Learned estimates of DFT results for possibly hypothetical materials

Compound & Symmetry & Theory & Result \\
\hline
Cu5Fe3U2O10 & P1, no. 1 & ML-PBEsol+U, on the structure from r²SCAN+U & electronic permittivity 7.41 \\
WTiO4 & Cmmm & ML-PBEsol+U, on the structure from r²SCAN+U & electronic permittivity 9.2 \\
Bi3VO7 & P-1 & ML-r²SCAN & electronic permittivity by r2SCAN 5.17 \\
LiGaWTeO8 & P2, no. 3 & ML-r²SCAN & electronic permittivity 4.31 \\